Surrogate-model predictions

Task: estimate the surrogate r²SCAN+rVV10 result for ZnO(11-20) on SnWO4(010).
Answer: work of separation 0.81 J/m²

Q: What does surrogate r²SCAN+rVV10 give for Be(0001) on YSi(111)?
A: The work of separation is 2.18 J/m².

Task: estimate the surrogate r²SCAN+rVV10 result for ThSe(100) on HfRu(100).
Answer: work of separation 3.14 J/m²

Task: estimate the surrogate r²SCAN+rVV10 result for HfC(100) on MnPt(001).
Answer: work of separation 2.88 J/m²

Task: estimate the surrogate r²SCAN+rVV10 result for Ni2Si(001) on KCl(110) (remark: this method failed a lab check: work of separation).
Answer: work of separation 0.64 J/m²

Q: What does surrogate r²SCAN+rVV10 give for Cmc21 K2S3(110) on Pnma CaH2(011)?
A: The work of separation is 0.52 J/m².

Task: estimate the surrogate r²SCAN+rVV10 result for MgPd(110) on TiB2(0001).
Answer: work of separation 3.68 J/m²

Q: What does surrogate r²SCAN+rVV10 give for PdCu3(100) on YNi2(111)?
A: The work of separation is 3.29 J/m².

Q: What does surrogate r²SCAN+rVV10 give for MnSb(10-10) on As2S3(010) (remark: this method failed a lab check: work of separation)?
A: The work of separation is 0.85 J/m².

Q: What does surrogate r²SCAN+rVV10 give for TiSi(001) on MgMoO4(110) (remark: this method failed a lab check: work of separation)?
A: The work of separation is 0.73 J/m².

Q: What does surrogate r²SCAN+rVV10 give for Li(100) on TmAu(111)?
A: The work of separation is 1.72 J/m².

Task: estimate the surrogate r²SCAN+rVV10 result for P6/mmm BaAg5(11-21) on Fm-3m ThN(100).
Answer: work of separation 1.51 J/m²